Calculated results with some random noise added

Crystal  Space group  Case  Theory  Result
ferroelectric orthorhombic HfO₂  -  Ti_Hf-Hᵢ complex  approximate HSE06 hybrid DFT  binding energy Eb (EF = Ev + Eg/2, energy released on pairing) 0.61 eV
diamond cubic Si  Fd-3m, #227  Al_Si-Fᵢ complex  approximate HSE06 hybrid DFT  binding energy Eb (neutral pair from neutral constituents, energy released on pairing) 2.45 eV
wurtzite GaN  P6₃mc, #186  Al_Ga-B_Ga complex  approximate HSE06 hybrid DFT  binding energy Eb (Al_Ga[0] + B_Ga[0] → (Al_Ga-B_Ga)[0], energy released on pairing) -0.04 eV
w-AlN  -  S_N-Sc_Al complex  approximate HSE06 hybrid DFT  binding energy Eb (n-type limit, EF = Ec, energy released on pairing) 0.41 eV